These notes report only estimates from a machine-learned model of what the named methods would give, not calculations or measurements. Some random noise has been added.

The ML-predicted HSE06 value of the defect-pair binding energy (all species neutral, positive for attraction) for a complex of Se occupying one C site and one Cr atom in an interstitial position at nearest-neighbour separation in SiC (F-43m) is 0.34 eV.
With the ML-predicted HSE06 functional, the defect-pair binding energy for an extra F atom between lattice sites and N occupying one O site in adjacent positions in the wurtzite BeO lattice (remark: all defects neutral) works out to 3.2 eV.
Within the ML-predicted HSE06 approximation, the defect-pair binding energy (all species neutral, positive for attraction) for a pair of adjacent defects in ZnSe (F-43m) comprising one Mo atom in an interstitial position and one Ag atom in an interstitial position takes the value 0.6 eV.
Q: What is the ML-predicted HSE06 binding energy (cost of moving the two defects far apart, all species neutral) for the first-neighbour pair formed by Li occupying one Ga site and the S_As substitutional defect in zinc-blende GaAs? A: 1.71 eV.
Applied to a pair of adjacent defects in bulk 2H-WSe2 comprising Si on the Se sublattice and Al occupying one W site, ML-predicted HSE06 gives the binding energy (energy released when two neutral defects form a neutral pair) as about 0.75 eV.
Property: binding energy (energy released when two neutral defects form a neutral pair); system: one Be atom in place of a host Ti atom with the Au interstitial as its nearest neighbour in TiO2 (P42/mnm); ML-predicted HSE06 value: 2.66 eV.
According to ML-predicted HSE06, the pair binding energy (energy of the isolated neutral defects minus that of the neutral pair) for the Sb_O substitutional defect directly beside H at a site normally held by O in θ-Al2O3 equals about -0.1 eV.
Modelling Na substituting for Si paired with the V_O defect at nearest-neighbour distance in SiO2 (remark: all defects neutral) with ML-predicted HSE06, one finds that the binding energy is about 7.0 eV.
For ZrSiO4 containing the H interstitial and Mg substituting for Zr as nearest neighbours, the complex binding energy (sum of the two neutral formation energies minus that of the neutral pair) expected from ML-predicted HSE06 is 5.6 eV.
The ML-predicted HSE06 number for the defect binding energy (pair and separate parts all uncharged, positive means bound) of the Cl-on-S substitution and interstitial Ni on neighbouring sites in MoS2 (P63/mmc) is 0.3 eV.
Question: For O at an interstitial site adjacent to an extra Sc atom between lattice sites in C, what is the binding energy (separated minus paired, all defects neutral) in ML-predicted HSE06? Answer: 5.6 eV.
Result for a single S atom replacing Se in the first coordination shell of the Zn_W substitutional defect in WSe2 (P63/mmc), ML-predicted HSE06 level, pair dissociation energy (energy needed to split the neutral pair into isolated neutral defects): 0.3 eV.
The short answer is that the ML-predicted HSE06 pairwise binding energy for a single Pd interstitial in the first coordination shell of Cd at a site normally held by Ga in In0.5Ga0.5As, with In and Ga in alternate (001) planes (the real alloy is mostly random) (remark: all defects neutral) is 0.6 eV.
In this work, the pair dissociation energy (energy needed to split the neutral pair into isolated neutral defects) for a complex of Ru on the Si sublattice and Ge occupying one Si site at nearest-neighbour separation in 3C-SiC at the ML-predicted HSE06 level is 0.5 eV.
In ML-predicted HSE06, the binding energy (drop in energy from two distant neutral defects to one neutral pair) associated with interstitial Pt with Sn at a site normally held by N as its nearest neighbour in orthorhombic Si2N2O is 5.92 eV.
When Se on the O sublattice immediately neighbouring the Ni_Ge substitutional defect in rutile GeO2 is treated with ML-predicted HSE06, the pairing energy (isolated neutral defects minus neutral pair, positive if bound) is 1.51 eV.
The ML-predicted HSE06 result for the defect-pair binding energy (all species neutral, positive for attraction) of WSe2 (P63/mmc) containing substitutional Si on the Se site and one Zn atom in an interstitial position as nearest neighbours is about 2.6 eV.
